| crystal | space group | method | SOC-corrected r2SCAN band gap [eV] |
|---|---|---|---|
| Bi₂BaTe₄ | Cmcm, no. 63 | ML-r2SCAN with spin–orbit coupling | 0.01 |
| InTl₂RbCl₆ | R3̄, no. 148 | ML-r2SCAN with spin–orbit coupling | 4.11 |
| SrYAl4Mo3O13 | C2/c | ML-r2SCAN with spin–orbit coupling | 2.26 |
| C₆H₁₄N₈CdO₂ | P2₁/c, no. 14 | ML-r2SCAN with spin–orbit coupling | 4.78 |
| LuTl₂KF₆ | I4/m, no. 87 | ML-r2SCAN with spin–orbit coupling | 4.34 |
| C₁₃H₉FO₃ | P1̄, no. 2 | ML-r2SCAN with spin–orbit coupling | 2.68 |
| B₁₀H₇ClN₄O₇ | P1̄, no. 2 | ML-r2SCAN with spin–orbit coupling | 4.71 |
| CuAlCl4 | Pna21 | ML-r2SCAN with spin–orbit coupling | 3.21 |
| C₂F₆N₆ | P2₁/c, no. 14 | ML-r2SCAN with spin–orbit coupling | 5.50 |
| Al₂PtBr₈ | C2/m, no. 12 | ML-r2SCAN with spin–orbit coupling | 1.72 |
| CsScS₄H₄ | P2₁2₁2₁, no. 19 | ML-r2SCAN with spin–orbit coupling | 3.10 |
| Al₂SrO₄ | Pnma, no. 62 | ML-r2SCAN with spin–orbit coupling | 4.97 |
| ZnMg₃Na₂K₂As₄ | P1̄, no. 2 | ML-r2SCAN with spin–orbit coupling | 1.36 |
| CdPbTl₂F₆ | Fm3̄m, no. 225 | ML-r2SCAN with spin–orbit coupling | 3.41 |
| ZnTiSe₃O₁₂ | R3c, no. 161 | ML-r2SCAN with spin–orbit coupling | 3.13 |
| Si₁₆H₁₄RbN₂O₄ | C2/c, no. 15 | ML-r2SCAN with spin–orbit coupling | 2.00 |
| Fr3TaF8 | P63mc | ML-r2SCAN with spin–orbit coupling | 4.34 |
| Rb₄AsPPdS₈ | P2₁, no. 4 | ML-r2SCAN with spin–orbit coupling | 1.87 |
| PdNi₂F₈ | C2/m, no. 12 | ML-r2SCAN with spin–orbit coupling | 1.36 |
| LuYO₄ | P3m1, no. 156 | ML-r2SCAN with spin–orbit coupling | 4.14 |
| ordered Ba₀.₅Sr₀.₅S | R3̄m, no. 166 | ML-r2SCAN with spin–orbit coupling | 2.60 |
| PdRbCsBr₄ | Pmmm, no. 47 | ML-r2SCAN with spin–orbit coupling | 1.47 |
| BNpO₆H₂ | P1̄, no. 2 | ML-r2SCAN with spin–orbit coupling | 1.13 |
| SnBa₇P₆ | Ibam, no. 72 | ML-r2SCAN with spin–orbit coupling | 1.11 |